These calculated values have been blurred a little, so none is exact.

Result for a (10$\bar{1}$5) GB in Ru with interstitial C at site 1 and O substituting for Ru at the compressed site, approximate DFT (r2SCAN) level, segregation energy per defect: about -1.53 eV.
Note that the approximate DFT (r2SCAN) segregation energy per defect for a Σ13(510) grain boundary in Mo with C for its tight atom is about -1.3 eV.
Applied to a Σ9(221) grain boundary in Cu with C at interstitial site 1 and O at the loose substitutional site, approximate DFT (r2SCAN) gives the segregation energy per defect as about -0.74 eV.
Modelling a Σ5(310) grain boundary in W with Si in hole 2 and C in hole 3, in a 3-fold cell with approximate DFT (r2SCAN), one finds that the segregation energy per defect is about -1.0 eV.
Based on approximate DFT (r2SCAN), the segregation energy per defect for Ru GB (10$\bar{1}$2) with interstitial impurities (S at site 1, C at site 3) is estimated at -1.03 eV.
The approximate DFT (r2SCAN) number for the segregation energy per defect of a Σ13(320) Cu grain boundary with S at interstitial site 1 is about -0.85 eV.
